formula & space group & system & theory & γ_surf [J/m²] \\
\hline
trigonal Mg2SeS & P3m1 & (0001) facet & ML-r2SCAN & 0.68 \\
orthorhombic La3Al2 & Imm2 & (130) facet & ML-r2SCAN & 0.91 \\
NaMgCdCl5 & Pna21 & (100) surface & ML-r2SCAN+rVV10 & 0.34 \\
cubic Co3SiB & Pm-3m & (310) facet & ML-r2SCAN & 1.99 \\
Ca9Mn3(PO4)8 & P-1 & (111) surface & ML-r2SCAN+U & 0.77 \\
tetragonal ZrV2Al4 & I4/mmm & (112) facet & ML-r2SCAN & 2.00 \\
tetragonal La2Ni3PtAl4 & P-4m2 & (112) facet & ML-r2SCAN & 1.27 \\
Mg5PdCu4 & P4/mmm & (211) surface & ML-r2SCAN & 1.22 \\
monoclinic InP2O2N3 & Cm & (110) facet & ML-r2SCAN+U & 1.42 \\
orthorhombic Rb2PuNi7 & Cmmm & (131) facet & ML-r2SCAN & 0.60 \\
monoclinic Ag5PdTe6 & C2/m & (10-1) facet & ML-r2SCAN+rVV10 & 0.47 \\
K2Sr6Mg3Hg3Sb4Se20 & P-1 & (001) surface & ML-r2SCAN & 0.24 \\
monoclinic YGaSe2 & Pm & (11-1) facet & ML-r2SCAN & 0.51 \\
tetragonal Zr6CN2 & P42/mnm & (310) facet & ML-r2SCAN+rVV10 & 2.49 \\
GeV4Te4 & Ibam & (100) surface & ML-r2SCAN+rVV10 & 0.18 \\
monoclinic LiTlCdS3 & Cm & (51-2) facet & ML-r2SCAN+rVV10 & 0.55 \\